interface of In0.5Al0.5P with Si0.75Ge0.25, (001) orientation, at the in-plane lattice constant of In0.1875Al0.8125As | ML-HSE06+SOC (remark: this method failed a lab check) | hole barrier from the first layer into the second layer -0.8 eV